| Formula | Functional | Remark | Band offset VBM(first layer) − VBM(second layer) [eV] |
|---|---|---|---|
| In0.25Ga0.75As0.75Sb0.25/In0.5625Ga0.4375As on InP(001) | ML-HSE06+SOC | this method failed a lab check | 0.25 |